Estimates, from a fitted model

For each compound: ML-estimated volume per atom [Å³]; ML-estimated elastic modulus [GPa]; ML-estimated thermal conductivity k [W/(m K)]
La2Al4TeO12: 11.65, 186, 2.91
K4Mg3CuCl12: 24.5, 33.0, 1.09
C3 Ge6 N11 Rb3 S3: 19.45, 38.8, 2.16
Cu2 H3 Li1 Mo2 O10: 11.35, 69, 2.01
As3 Cl1 O4: 17.54, 31.2, 2.14
BaLiP3O9: 13.16, 72, 1.40
Pb0.9Sr0.1Se: 29.0, 66, 1.03
NdZn0.6Ca0.4B5O10: 10.00, 149, 3.39